calcium nickel oxide CaNiO2 (#123)
functional: ML-r2SCAN+U
hole effective mass: 1.1 m0

TaNbW2 intermetallic (#189)
functional: ML-r²SCAN
shear modulus μ: 76 GPa